Machine-learning estimates, not calculations

Formula & Space group & Case & Functional & Remark & Result \\
\hline
periclase (magnesium monoxide) & - & C dopant on a Mg site neighboring a Te dopant on an O site & estimated HSE06 & shallow levels aren't counted & (2-/3-) thermodynamic transition level above the valence band edge 6.37 eV \\
3C-carborundum & No. 216 & Bi dopant on a C site neighboring a P dopant on a C site & ML-estimated HSE06 & shallow levels aren't counted & (+/0) thermodynamic transition level above the valence band edge 2.15 eV \\
monoclinic HfO2 & P21/c & As on Hf's site next to S on O's site & ML-estimated HSE06 & shallow levels aren't counted & (-/3-) thermodynamic transition level above the valence band edge 4.78 eV \\
monoclinic gallia & - & Si dopant on an O site neighboring a Zr dopant on a Ga site & estimated HSE06 & shallow levels aren't counted & (5+/3+) thermodynamic transition level above the valence band edge 1.87 eV \\
C-type yttrium(III) oxide & - & Zn dopant on an Y site neighboring an O vacancy & ML-predicted HSE06 & shallow levels aren't counted & acceptor ionization energy (0/-) 4.32 eV \\
wurtzite GaN & P63mc & Cl on N's site next to Ge on Ga's site & surrogate HSE06 & shallow levels aren't counted & (3+/+) thermodynamic transition level above the valence band edge 2.09 eV \\
monoclinic ZrO2 & P21/c & Nb on Zr's site next to Te on O's site & estimated HSE06 & shallow levels aren't counted & (5+/3+) thermodynamic transition level above the valence band edge 1.01 eV \\
theta-Al2O3 & C2/m & As on Al's site next to W on Al's site & ML-HSE06 & shallow levels aren't counted & (2+/+) thermodynamic transition level above the valence band edge 2.91 eV \\
alpha-quartz SiO2 & P3221 & As on Si's site next to P on O's site & ML-estimated HSE06 & shallow levels aren't counted & (+/0) thermodynamic transition level above the valence band edge 2.57 eV \\
diamond (carbon) & - & Mg substitutional neighboring interstitial Li & surrogate HSE06 & shallow levels aren't counted & (+/0) thermodynamic transition level above the valence band edge 1.39 eV \\
ZB gallium monoarsenide & - & In dopant on a Ga site neighboring a Na dopant on a Ga site & ML-predicted HSE06 & shallow levels aren't counted & (-/2-) thermodynamic transition level above the valence band edge 0.35 eV \\
diamond cubic Si & Fd-3m & Bi on Si's site next to I on Si's site & estimated HSE06 & shallow levels aren't counted & (+/0) thermodynamic transition level above the valence band edge 0.75 eV \\
anatase TiO2 & I41/amd & K on Ti's site next to a vacancy of O & ML-estimated HSE06 & shallow levels aren't counted & (+/-) thermodynamic transition level above the valence band edge 1.58 eV \\
c-boron nitride & - & C dopant on a B site neighboring a F dopant on a N site & surrogate HSE06 & shallow levels aren't counted & (2+/+) thermodynamic transition level above the valence band edge 2.02 eV \\
InGaZnO4 & P2/m & Al on Ga's site next to Y on In's site, an ordered alloy & surrogate HSE06 & shallow levels aren't counted & (+/0) thermodynamic transition level above the valence band edge 0.03 eV \\
zinc-blende AlAs & F-43m & C on Al's site next to Si on Al's site & ML-predicted HSE06 & shallow levels aren't counted & (2+/0) thermodynamic transition level above the valence band edge 1.19 eV \\